Calculated results with some random noise added

approximate HSE06 predicts that a complex of substitutional N on the O site and the As_Si substitutional defect at nearest-neighbour separation in α-quartz SiO2 has a binding energy, neutral complex from neutral partners of 3.82 eV. approximate HSE06 predicts that the +3 state of vacancy-assisted Cl on O sites (with V_O) in Al2O3 (corundum) has an energy barrier for diffusion (excluding formation) (in all three dimensions) of 2.56 eV. approximate HSE06 gives the Ge_Ga-V_Ga pair in β-Ga2O3 (remark: v_Ga can rearrange into a lower defect) a complex binding energy, Ge_Ga(+1) + v_Ga(-3) → Ge_Ga–v_Ga(-2) of 1.83 eV. approximate HSE06 predicts that substitutional B on the Si sublattice beside B replacing a Si atom in sinoite (Si2N2O) has a pair binding energy at total charge -1 of 0.65 eV.